Estimates, from a fitted model

The ML-estimated band gap energy of copper nickel oxide (Cu1.45Ni0.55O) is 2.2 electron-volts (room temperature). The ML-estimated band gap energy of AsCdAg is 0.09 electron-volts (room temperature). The ML-estimated band gap energy of orthorhombic cesium scandium mercury sulfide (CsScHgS3) (No. 63) is 2.9 electron-volts (room temperature). The ML-estimated band gap energy of SrFBiSe2 is 0.26 electron-volts (room temperature). The ML-estimated band gap energy of CsLiMo2H4N2O6 is 4.2 electron-volts (room temperature). The ML-estimated band gap energy of AsNPd is 0.9 electron-volts (room temperature). The ML-estimated band gap energy of Pr3Sc3FeCo2Se13 is 0.52 electron-volts (room temperature). The ML-estimated band gap energy of Sr0.4Ba0.6La2NiO5 is 3.2 electron-volts (room temperature). The ML-estimated band gap energy of indium aluminum nitride (In0.06Al0.94N) is 5.2 electron-volts (room temperature). The ML-estimated band gap energy of Tc2O5H4 is 2.2 electron-volts (room temperature). The ML-estimated band gap energy of Si(SeO3)2 is 5.4 electron-volts (room temperature). The ML-estimated band gap energy of the Fe-Ga-Al compound FeGa2.6Al0.4 is 0.63 electron-volts (room temperature). The ML-estimated band gap energy of BeAg2(PS3)2 is 2.4 electron-volts (room temperature). The ML-estimated band gap energy of CsYCdS3 is 3.2 electron-volts (room temperature). The ML-estimated band gap energy of Mn0.75Zn0.25O is 3.4 electron-volts (room temperature). The ML-estimated band gap energy of calcium europium iridium oxide (CaEu2IrO6) is 0.68 electron-volts (room temperature).